Estimated by a model fitted to DFT

At the ML-estimated r2SCAN+rVV10 level, Sb2S3(100) on a La3TaO7(001) substrate shows an ideal work of separation of 0.6 J/m^2.
At the ML-estimated r2SCAN+rVV10 level, CuS(0001) on a RbSmSe2(0001) substrate (remark: this method failed a lab check: work of separation) shows an ideal work of separation of 0.4 J/m^2.